Estimates, from a fitted model

ML-estimated Debye temperature [K]:
Hf₂VNi₂P₆ | 421
SrRuGa | 218
Bi2Ir0.175Rh3.325S2 | 198
Pr₂B₃Ni (P6/mmm, no. 191) | 370
Lu₂.₇₁Ni₂Sn₀.₂₉ | 223
CaCoGe2 | 340
CePt₂In₂ | 181
Ti₅SiSb₂ (I4/mcm, no. 140) | 350
Gd₂RhP₃ | 330
Nb₀.₅₆Mo₀.₄₄B₂ | 808
Na2GaSn | 227
BeHgSe₂ | 225
dizirconium trioxide | 541
Hf₀.₈₉Ta₀.₁₁C₀.₉₇ | 554
Ti0.6Hf0.4B1.97 | 917
YPtB | 273
Nb₀.₂Mo₀.₈ (Im-3m, no. 229) | 424
LaGa₄Si₂Mo | 341
LuV₆In₆ (P6/mmm, no. 191) | 345
Hf₂ZrNiRh₂In₃ | 271
AgSe₂ (Pa-3, no. 205) | 187
P4/nmm YbPt3Si | 214
Yb₀.₂₅Ho₀.₇₅Ga₃ | 260
Li₂Y₃Si₆Ru₉ | 379
Al1.01Ge0.0248Co0.4703Ni0.495 | 538
SrGa₀.₂₂Al₀.₇₈Ge (P-6m2, no. 187) | 272
PrAs₁₂Rh₄ | 338
Er₀.₉Nd₀.₁Pt₂Al₃ | 324
TaSe₁.₉Te₀.₁ (P-3m1, no. 164) | 197
ZnNiS₂ | 317
Eu4NiAl | 160
Ni₁.₆₆₃₂Ir₀.₀₁₆₈Fe₁.₃₃P₀.₉₉ | 397